{"formula": "TaO(AsO4)", "sg": "P4/n, #85", "case": "tungsten incorporated on the tantalum sublattice, at the defect's most favorable μ limit", "xc": "ML-r2SCAN with HSE06 band edges", "remark": "further charges may be stable", "formation energy with Fermi level in mid gap [eV]": 0.12}
{"formula": "schafarzikite-type MgSb2O4", "case": "phosphorus incorporated on the antimony sublattice, at the defect's most favorable μ limit", "xc": "ML-r2SCAN with HSE06 band edges", "remark": "further charges may be stable", "formation energy with Fermi level in mid gap [eV]": 1.34}
{"formula": "Sr2CaP4", "sg": "Fdd2, #43", "case": "aluminum interstitial", "xc": "an ML model of the study of a defect (r2SCAN, against HSE06's band edges)", "remark": "further charges may be stable", "defect's formation energy in mid-gap, under the growth that favours it [eV]": 2.54}
{"formula": "In2WO6", "sg": "P212121", "case": "interstitial Ag", "xc": "an ML model of the study of a defect (r2SCAN, against HSE06's band edges)", "remark": "further charges may be stable", "defect's formation energy in mid-gap, under the growth that favours it [eV]": 2.33}